Estimated by a model fitted to DFT

According to ML-predicted r²SCAN+rVV10, Fddd TiSi2(111) on Pm-3m NdHg(100) has a work of separation of 2.74 J/m². According to ML-predicted r²SCAN+rVV10, the trigonal La2O3(01-11)/rhombohedral InSe(0001) interface has a work of separation of 0.39 J/m². At the ML-predicted r²SCAN+rVV10 level, the cubic Ir(100)/hexagonal Ti5Si3(10-10) interface shows a work of separation of 6.11 J/m². At the ML-predicted r²SCAN+rVV10 level, the cubic RuAl(110)/cubic Rh2P(111) interface shows a work of separation of 3.21 J/m². According to ML-predicted r²SCAN+rVV10, the rhombohedral Ba3V2O8(0001)/trigonal Er2O2Se(0001) interface has a work of separation of 0.5 J/m². At the ML-predicted r²SCAN+rVV10 level, the cubic Al(111)/tetragonal Ca3BN3(110) interface (remark: this method failed a lab check: work of separation) shows a work of separation of 1.22 J/m². According to ML-predicted r²SCAN+rVV10, the hexagonal Ti(10-10)/rhombohedral SrSn2As2(0001) interface has a work of separation of 2.31 J/m². According to ML-predicted r²SCAN+rVV10, Ir(111) on top of MoO3(100) (remark: this method failed a lab check: a work of adhesion's change between two substrates) has a work of separation of 1 J/m². At the ML-predicted r²SCAN+rVV10 level, the tetragonal TiAl(001)/hexagonal Y5Ge3(0001) interface shows a work of separation of 2.95 J/m². At the ML-predicted r²SCAN+rVV10 level, the tetragonal Ni2B(101)/tetragonal Cu2S(101) interface (remark: this method failed a lab check: work of separation) shows a work of separation of 2.38 J/m². According to ML-predicted r²SCAN+rVV10, the orthorhombic Cu3Ge(001)/tetragonal Hf2Si(211) interface has a work of separation of 3.3 J/m². According to ML-predicted r²SCAN+rVV10, the hexagonal HfB2(11-20)/orthorhombic Sr2Sn(001) interface (remark: this method failed a lab check: work of separation) has a work of separation of 1.85 J/m². According to ML-predicted r²SCAN+rVV10, the cubic Na(110)/tetragonal Mo3B2(201) interface has a work of separation of 1.52 J/m². At the ML-predicted r²SCAN+rVV10 level, the orthorhombic PbZrO3(001)/tetragonal ThOTe(001) interface shows a work of separation of 0.55 J/m². At the ML-predicted r²SCAN+rVV10 level, Pm-3m PdCu3(100) on Pm-3m YMg(110) shows a work of separation of 3.31 J/m². According to ML-predicted r²SCAN+rVV10, the tetragonal Pt2Si(101)/cubic V3Sn(100) interface has a work of separation of 3.37 J/m². At the ML-predicted r²SCAN+rVV10 level, the cubic NdZn(111)/orthorhombic Cr3C(010) interface shows a work of separation of 3.78 J/m². At the ML-predicted r²SCAN+rVV10 level, the orthorhombic CoGe2(201)/rhombohedral B13C2(01-12) interface shows a work of separation of 3.16 J/m². At the ML-predicted r²SCAN+rVV10 level, Mg(0001) on top of brookite-type TiO2(001) (remark: this method failed a lab check: a work of adhesion's change between two substrates) shows a work of separation of 1.39 J/m². At the ML-predicted r²SCAN+rVV10 level, the monoclinic CuAl(10-1)/rhombohedral KBrO3(11-20) interface (remark: this method failed a lab check: work of separation) shows a work of separation of 4.03 J/m². At the ML-predicted r²SCAN+rVV10 level, the TiO2(112) (I4_1/amd)/rhombohedral LiCoO2(10-14) interface shows a work of separation of 0.95 J/m². At the ML-predicted r²SCAN+rVV10 level, F-43m GaN(111)B on R-3m KLaO2(0001) shows a work of separation of 1 J/m². At the ML-predicted r²SCAN+rVV10 level, the cubic Ag(110)/hexagonal V2GaC(0001) interface shows a work of separation of 2.95 J/m². At the ML-predicted r²SCAN+rVV10 level, the cubic Ar(111)/cubic ScAuSn(110) interface shows a work of separation of 0.19 J/m².